Estimated by a model fitted to DFT

{"formula": "alpha-quartz SiO2", "sg": "P3221", "case": "C on Si's site next to interstitial Li", "xc": "ML-HSE06 hybrid DFT", "pair binding energy (> 0 is attractive) for neutral pair from neutral constituents [eV]": 1.89}
{"formula": "germanium", "case": "Bi_Ge–N_Ge center", "xc": "ML-HSE06 hybrid DFT", "pair binding energy (> 0 is attractive) for neutral pair from neutral constituents [eV]": 1.69}
{"formula": "gallium nitride", "case": "In_Ga–V_Ga center", "xc": "ML-predicted HSE06 hybrid DFT", "pair binding energy (> 0 is attractive) for Fermi energy at the conduction band edge [eV]": 0.09}
{"formula": "gallium arsenide", "case": "Nᵢ–Niᵢ center", "xc": "ML-predicted HSE06 hybrid DFT", "pair binding energy (> 0 is attractive) for Nᵢ¹⁺ + Niᵢ⁰ ⇌ (Nᵢ-Niᵢ)¹⁺ [eV]": 0.74}
{"formula": "cubic carbon", "sg": "Fd-3m, No. 227", "case": "Sr_C–Nᵢ center", "xc": "estimated HSE06 hybrid DFT", "pair binding energy (> 0 is attractive) for Sr_C¹⁺ + Nᵢ¹⁺ ⇌ (Sr_C-Nᵢ)²⁺ [eV]": 3.01}
{"formula": "monoclinic zirconia", "case": "C_Zr–Feᵢ center", "xc": "estimated HSE06 hybrid DFT", "pair binding energy (> 0 is attractive) for C_Zr¹⁻ + Feᵢ⁰ ⇌ (C_Zr-Feᵢ)¹⁻ [eV]": 2.17}
{"formula": "rutile titanium dioxide", "case": "F_O–W_Ti center", "xc": "ML-HSE06 hybrid DFT", "pair binding energy (> 0 is attractive) for F_O⁰ + W_Ti⁰ ⇌ (F_O-W_Ti)⁰ [eV]": 0.01}
{"formula": "cubic yttrium oxide", "sg": "Ia-3, No. 206", "case": "W_Y–Niᵢ center", "xc": "ML-estimated HSE06 hybrid DFT", "pair binding energy (> 0 is attractive) for neutral pair from neutral constituents [eV]": 0.92}
{"formula": "HfZrO4", "sg": "Pc", "case": "Sr on Zr's site next to a vacancy of Zr, an ordered alloy", "xc": "estimated HSE06 hybrid DFT", "pair binding energy (> 0 is attractive) for Sr_Zr²⁻ + V_Zr⁰ ⇌ (Sr_Zr-V_Zr)²⁻ [eV]": 1.17}
{"formula": "monoclinic hafnium oxide", "case": "Nb_Hf–Ta_Hf center", "xc": "surrogate HSE06 hybrid DFT", "pair binding energy (> 0 is attractive) for Fermi energy at mid-gap [eV]": -0.15}
{"formula": "4H-silicon carbide", "case": "As_Si–Crᵢ center", "xc": "estimated HSE06 hybrid DFT", "pair binding energy (> 0 is attractive) for As_Si¹⁺ + Crᵢ¹⁺ ⇌ (As_Si-Crᵢ)²⁺ [eV]": -0.43}
{"formula": "beta-silicon nitride", "case": "C_Si–Y_Si center", "xc": "ML-estimated HSE06 hybrid DFT", "pair binding energy (> 0 is attractive) for C_Si⁰ + Y_Si¹⁻ ⇌ (C_Si-Y_Si)¹⁻ [eV]": 0.95}
{"formula": "diamond cubic Si", "sg": "Fd-3m", "case": "As on Si's site next to interstitial Na", "xc": "estimated HSE06 hybrid DFT", "pair binding energy (> 0 is attractive) for As_Si¹⁺ + Naᵢ¹⁺ + 2 e⁻ ⇌ (As_Si-Naᵢ)⁰ [eV]": 0.09}
{"formula": "rutile germanium dioxide", "sg": "P4₂/mnm, No. 136", "case": "Sb_Ge–Zr_Ge center", "xc": "estimated HSE06 hybrid DFT", "pair binding energy (> 0 is attractive) for neutral pair from neutral constituents [eV]": 0.05}
{"formula": "zinc oxide", "case": "P_O–P_O center", "xc": "ML-HSE06 hybrid DFT", "pair binding energy (> 0 is attractive) for P_O⁰ + P_O⁰ ⇌ (P_O-P_O)⁰ [eV]": 1.67}
{"formula": "monoclinic IGZO", "sg": "P2/m, No. 10", "case": "Ba_Zn–Ti_In center, modeled as an ordered alloy", "xc": "ML-HSE06 hybrid DFT", "pair binding energy (> 0 is attractive) for neutral pair from neutral constituents [eV]": 0.25}
{"formula": "romarchite (tin monoxide)", "case": "Si_Sn–W_Sn center", "xc": "ML-estimated HSE06 hybrid DFT", "pair binding energy (> 0 is attractive) for Fermi energy at the valence band edge [eV]": 0.06}
{"formula": "wurtzite AlN", "sg": "P63mc", "case": "Ge on Al's site next to W on Al's site", "xc": "surrogate HSE06 hybrid DFT", "pair binding energy (> 0 is attractive) for Fermi energy at the conduction band edge [eV]": 0.45}
{"formula": "zinc-blende SiGe", "sg": "F-43m", "case": "Br on Si's site next to a vacancy of Ge, an ordered alloy", "xc": "ML-HSE06 hybrid DFT", "pair binding energy (> 0 is attractive) for Br_Si⁰ + V_Ge¹⁻ ⇌ (Br_Si-V_Ge)¹⁻ [eV]": 2.98}
{"formula": "α-Al2O3", "sg": "R-3c", "case": "C on O's site next to interstitial O", "xc": "surrogate HSE06 hybrid DFT", "pair binding energy (> 0 is attractive) for C_O⁶⁺ + Oᵢ⁰ ⇌ (C_O-Oᵢ)⁶⁺ [eV]": 2.26}
{"formula": "β-gallium oxide", "case": "Coᵢ–Cuᵢ center", "xc": "ML-HSE06 hybrid DFT", "pair binding energy (> 0 is attractive) for Coᵢ²⁺ + Cuᵢ¹⁺ ⇌ (Coᵢ-Cuᵢ)³⁺ [eV]": -0.52}
{"formula": "cubic cuprous oxide", "sg": "Pn-3m, No. 224", "case": "Hf_Cu–Feᵢ center", "xc": "surrogate HSE06 hybrid DFT", "pair binding energy (> 0 is attractive) for Hf_Cu⁰ + Feᵢ⁰ ⇌ (Hf_Cu-Feᵢ)⁰ [eV]": 0.76}
{"formula": "tetragonal hafnium silicate", "sg": "I4₁/amd, No. 141", "case": "F_O–Lu_Si center", "xc": "surrogate HSE06 hybrid DFT", "pair binding energy (> 0 is attractive) for Fermi energy at the valence band edge [eV]": 0.4}
{"formula": "bixbyite In2O3", "sg": "Ia-3", "case": "La on In's site next to interstitial F", "xc": "estimated HSE06 hybrid DFT", "pair binding energy (> 0 is attractive) for neutral pair from neutral constituents [eV]": 0.57}
{"formula": "CuAu-I ordered InGaAs2", "sg": "P-4m2", "case": "Cd on In's site next to a vacancy of As, an ordered alloy", "xc": "surrogate HSE06 hybrid DFT", "pair binding energy (> 0 is attractive) for Fermi energy at the conduction band edge [eV]": 0.64}
{"formula": "2H-MoS2", "sg": "P63/mmc", "case": "Nb on Mo's site next to W on Mo's site", "xc": "ML-estimated HSE06 hybrid DFT", "pair binding energy (> 0 is attractive) for Fermi energy at the conduction band edge [eV]": -0.13}
{"formula": "gallium phosphide", "case": "Hf_Ga–Fᵢ center", "xc": "ML-HSE06 hybrid DFT", "pair binding energy (> 0 is attractive) for Fermi energy at the valence band edge [eV]": 0.05}
{"formula": "2H-WS2", "sg": "P63/mmc", "case": "C on W's site next to F on S's site", "xc": "ML-predicted HSE06 hybrid DFT", "pair binding energy (> 0 is attractive) for Fermi energy at the conduction band edge [eV]": 1}
{"formula": "magnesium oxide", "case": "C_O–Cd_Mg center", "xc": "estimated HSE06 hybrid DFT", "pair binding energy (> 0 is attractive) for C_O⁶⁺ + Cd_Mg⁰ ⇌ (C_O-Cd_Mg)⁶⁺ [eV]": 0.25}
{"formula": "hexagonal lanthanum oxide", "case": "Cd_La–N_O center", "xc": "ML-HSE06 hybrid DFT", "pair binding energy (> 0 is attractive) for Cd_La¹⁻ + N_O³⁺ ⇌ (Cd_La-N_O)²⁺ [eV]": 1.54}
{"formula": "α-beryllium oxide", "case": "Cl_O–Liᵢ center", "xc": "ML-estimated HSE06 hybrid DFT", "pair binding energy (> 0 is attractive) for Cl_O¹⁺ + Liᵢ¹⁺ ⇌ (Cl_O-Liᵢ)²⁺ [eV]": -0.63}